Machine-learning estimates for possibly hypothetical materials (not first-principles results):

[ML-HSE06 + spin-orbit coupling] junction between AlAs and Zn0.9375Mg0.0625S0.3125Se0.6875, strained to GaAs (110) (remark: this method failed a lab check): conduction band offset Ec(second layer) − Ec(first layer) = -0.21 eV
[ML-HSE06 + spin-orbit coupling] Al0.0625Ga0.9375As0.5Sb0.5/GaAs0.5625Sb0.4375 on GaAs(001) (remark: this method failed a lab check): conduction band offset Ec(second layer) − Ec(first layer) = -0.06 eV
[ML-HSE06 + spin-orbit coupling] junction between CdSe and InAs, strained to Cd0.3125Mg0.6875Se0.5Te0.5 (001) (remark: this method failed a lab check): conduction band offset Ec(second layer) − Ec(first layer) = -0.36 eV
[ML-HSE06 + spin-orbit coupling] In0.6875Ga0.3125As/InP0.6875Sb0.3125 on GaAs(110) (remark: this method failed a lab check): conduction band offset Ec(second layer) − Ec(first layer) = 0.09 eV